Surrogate-model predictions

| Compound | Functional | Remark | Ideal work of separation [J m-2] |
|---|---|---|---|
| hexagonal Be(0001) grown on hexagonal TaSi2(0001) | estimated r2SCAN+rVV10 | - | 3.1 |
| cubic ScPd3(111) grown on hexagonal BeO(0001)B | estimated r2SCAN+rVV10 | this method failed a lab check: work of separation | 2 |
| cubic BP(110) grown on tetragonal NaMgAs(001) | estimated r2SCAN+rVV10 | - | 0.5 |
| Sr(001) on TiAl-ended Ti3AlC(111) (antiperovskite structure) | estimated r2SCAN+rVV10 | this method has passed no lab check, and failed one on pairs that react | 1.7 |
| tetragonal Zr3Te(110) grown on cubic KH(100) | estimated r2SCAN+rVV10 | this method failed a lab check: work of separation | 1.1 |
| Pt(111)/α-MoB-structured MoB(112) | estimated r2SCAN+rVV10 | this method has passed no lab check, and failed one on pairs that react | 4.3 |
| cubic Pd13Te3(111) grown on tetragonal Zr2Ni(110) | estimated r2SCAN+rVV10 | - | 4.5 |
| Pm-3m ScPd3(111) on P4/nmm InBi(001) | estimated r2SCAN+rVV10 | - | 1.8 |
| P4/mbm Nb3B2(111) on Fm-3m HfB12(111) | estimated r2SCAN+rVV10 | - | 5.7 |
| rhombohedral PtCoO2(0001) grown on hexagonal Ru7B3(0001) | estimated r2SCAN+rVV10 | - | 5.6 |
| Fm-3m HoS(100) on F-43m GaSb(100) | estimated r2SCAN+rVV10 | this method failed a lab check: work of separation | 1.1 |
| Pnma Ru2Si(010) on P42/m PdS(110) | estimated r2SCAN+rVV10 | this method failed a lab check: work of separation | 2.2 |
| Pm-3m LaPd3(110) on Im-3m Na(111) | estimated r2SCAN+rVV10 | - | 1.7 |
| orthorhombic FeAl6(001) grown on orthorhombic FeAs2(010) | estimated r2SCAN+rVV10 | this method failed a lab check: work of separation | 2.1 |
| monoclinic ZrTe3(001) grown on cubic PtIn2(111) | estimated r2SCAN+rVV10 | - | 0.7 |
| cubic Co(100) grown on tetragonal BaHBr(001) | estimated r2SCAN+rVV10 | this method failed a lab check: work of separation | 0.5 |
| Fm-3m Pt(111) on P6/mmm LaGa2(10-12) | estimated r2SCAN+rVV10 | - | 3.6 |
| Pm-3m YbIn(111) on Fm-3m InTe(111) | estimated r2SCAN+rVV10 | - | 1.5 |
| trigonal SiO2(10-11) grown on orthorhombic SrZrO3(001) | estimated r2SCAN+rVV10 | - | 2.4 |
| P4/nmm HfSiS(001) on Pm-3m ZrIr3(110) | estimated r2SCAN+rVV10 | - | 2.1 |
| Ca(001) on SrO(001) (rock salt structure) | estimated r2SCAN+rVV10 | this method failed a lab check: a work of adhesion's change between two substrates | 0.6 |
| Pt3Sn(111)/B-type pentoxide-structured Ta2O5(100) | estimated r2SCAN+rVV10 | this method failed a lab check: a work of adhesion's change between two substrates | 0.9 |
| Fm-3m Au(111) on Fd-3m MgRh2O4(111) | estimated r2SCAN+rVV10 | this method failed a lab check: work of separation | 1.8 |
| cubic CoGa(110) grown on cubic ThGe(100) | estimated r2SCAN+rVV10 | - | 2.3 |